Machine-learning estimates, not calculations

formula	method	remark	interfacial work of separation [J/m2]
tetragonal ThSiO4(100) covered by hexagonal Dy(10-11)	surrogate r2SCAN+rVV10	this method failed a lab check: work of separation	1.9
rhombohedral La4Ti3O12(0001) covered by cubic NdCd(111)	surrogate r2SCAN+rVV10	this method failed a lab check: work of separation	2
BaF2(110)/Sr(001) interface	surrogate r2SCAN+rVV10	this method failed a lab check: a work of adhesion's change between two substrates	0.7
orthorhombic PbBr2(001) covered by hexagonal NbGe2(10-11)	surrogate r2SCAN+rVV10	this method failed a lab check: work of separation	0.7